Neural-network predictions for possibly hypothetical materials:

orthorhombic Tc₂CrV₂Ti (No. 55) by ML-DFT (r2SCAN) => density of states at the Fermi energy 0.517 per eV per atom
tetragonal Cu₃Li₂ (No. 139) by ML-DFT (r2SCAN) => density of states at the Fermi energy 0.280 per eV per atom
orthorhombic GaCu₅ (No. 67) by ML-DFT (r2SCAN) => density of states at the Fermi energy 0.287 per eV per atom
Ca4Zn12SeS3 (Pm-3m) by ML-r2SCAN+rVV10 => density of states at the Fermi energy 0.229 per eV per atom
monoclinic Ti₂GeSi (No. 11) by ML-DFT (r2SCAN) => density of states at the Fermi energy 0.231 per eV per atom
monoclinic Al₂Ti₁₀Ce₃Te₈ (No. 11) by ML-DFT (r2SCAN) => density of states at the Fermi energy 0.429 per eV per atom
MgSi (Pnma) by ML-DFT (r2SCAN) => density of states at the Fermi energy 0.216 per eV per atom
hexagonal Bi₂Hf₆Mg (No. 189) by ML-DFT (r2SCAN) => density of states at the Fermi energy 0.493 per eV per atom